Output of a DFT surrogate for materials that may not exist (not simulated directly):

Q: What does ML-DFT (r2SCAN) give for crystalline TiAlN2 on amorphous HfO2 with 2 O/nm² between them (remark: a learned potential made the glass; this method failed a lab check)?
A: The effective work function is 4.0 eV.

Q: What does ML-DFT (r2SCAN) give for a Ga3La/amorphous SiO2 stack (remark: a learned potential made the glass; this method failed a lab check)?
A: The effective work function is 3.3 eV.

Task: estimate the ML-DFT (r2SCAN) result for an Ir3Tl/amorphous SiO2 stack (remark: a learned potential made the glass; this method failed a lab check).
Answer: effective work function 4.1 eV

Task: estimate the ML-DFT (r2SCAN) result for In3Ti on amorphous HfO2 with 2 O/nm² between them (remark: a learned potential made the glass; this method failed a lab check).
Answer: effective work function 4.0 eV

Q: What does ML-DFT (r2SCAN) give for a Pt3Y/amorphous HfO2 stack (remark: a learned potential made the glass; this method failed a lab check)?
A: The effective work function is 4.4 eV.

Q: What does ML-DFT (r2SCAN) give for a crystalline Ni3HfC4/amorphous HfO2 stack (remark: a learned potential made the glass; this method failed a lab check)?
A: The effective work function is 4.2 eV.

Task: estimate the ML-DFT (r2SCAN) result for a crystalline Mo3NbN4/amorphous Al2O3 stack (remark: a learned potential made the glass; this method failed a lab check).
Answer: effective work function 3.6 eV

Q: What does ML-DFT (r2SCAN) give for crystalline Mo3NbN4 on amorphous ZrO2 with 4.5 O/nm² between them (remark: a learned potential made the glass; this method failed a lab check)?
A: The effective work function is 4.8 eV.

Q: What does ML-DFT (r2SCAN) give for W3Nb on amorphous HfO2 (remark: a learned potential made the glass; this method failed a lab check)?
A: The effective work function is 3.8 eV.

Task: estimate the ML-DFT (r2SCAN) result for an AlW/amorphous Al2O3 stack (remark: a learned potential made the glass; this method failed a lab check).
Answer: effective work function 3.7 eV

Q: What does ML-DFT (r2SCAN) give for a Hf3Pd/amorphous HfO2 stack (remark: a learned potential made the glass; this method failed a lab check)?
A: The effective work function is 3.5 eV.

Q: What does ML-DFT (r2SCAN) give for a crystalline WZr/amorphous HfO2 stack, with 4.5 interfacial O atoms per nm² (remark: a learned potential made the glass; this method failed a lab check)?
A: The effective work function is 3.7 eV.